Values estimated by a neural network (not simulated directly)

ML-r²SCAN with HSE06 band edges run on VRh3/AlGaN2(000-1) interface (remark: this method failed a lab check) finished: Schottky barrier Φn = 1.9 eV
an ML model of the study of adsorption in HSE06+D4 (starting from r²SCAN's structures) run on Sc6HfZr5 (10-1) [C2/m, no. 12] finished: energy of adsorption of hydrogen from D4-corrected HSE06 = -1.3 eV